Au₂Co₂HfMoTa₂(0001) (P3m1) by ML-RPBE → adsorption energy of CH3 by RPBE 0.92 eV
Ca2Ru5B4 (Fmmm), (131) surface by ML-r2SCAN → adsorption energy of H by r2SCAN -1.07 eV